Surrogate-model predictions

compound	theory	remark	ideal work of separation [J m-2]
iron(100) grown on zirconium monotelluride (11-20)	estimated r2SCAN+rVV10	-	2.31
palladium monogermanide (011) grown on SrMg<sub>2</sub>Sb<sub>2</sub>(10-11)	estimated r2SCAN+rVV10	this method failed a lab check: work of separation	1.01
ZrMo<sub>2</sub>(111) grown on dysprosium dihydride (111)	estimated r2SCAN+rVV10	-	2.7
sodium yttrium sulfide (0001) grown on yttrium disilicate (110)	estimated r2SCAN+rVV10	-	0.66
ruthenium diboride (100) grown on calcium chloride (110)	estimated r2SCAN+rVV10	this method failed a lab check: work of separation	0.58
Imma BaAg2(112) on Pm-3m TmIn3(110)	estimated r2SCAN+rVV10	-	1.62
Immm LiC(112) on P21/c As2Se3(010)	estimated r2SCAN+rVV10	-	0.3
Sc(0001) on CaZrO3(001) (orthorhombic perovskite structure)	estimated r2SCAN+rVV10	this method failed a lab check: a work of adhesion's change between two substrates	2.29
BiTi<sub>8</sub>O<sub>7</sub>(010) grown on niobium diselenide (0001)	estimated r2SCAN+rVV10	-	1.32
Co<sub>2</sub>MnSn(111) grown on barium zirconate (110)	estimated r2SCAN+rVV10	this method failed a lab check: work of separation	1.83
aluminum antimonide (110) grown on cubic carbon(110)	estimated r2SCAN+rVV10	-	2.99
BaPd(010) grown on δ-NbN(100)	estimated r2SCAN+rVV10	-	0.92
P63/mmc Ti2InN(0001) on C2/m Nb6C5(110)	estimated r2SCAN+rVV10	-	4.26
platinum(111) grown on SrCuAs(0001)	estimated r2SCAN+rVV10	this method failed a lab check: work of separation	1.72
silicon carbide (100) (F-43m) grown on Cu<sub>2</sub>ZnSiTe<sub>4</sub>(001)	estimated r2SCAN+rVV10	-	2.58
LaCuO<sub>2</sub>(01-12) grown on zinc gallium telluride (100)	estimated r2SCAN+rVV10	-	0.33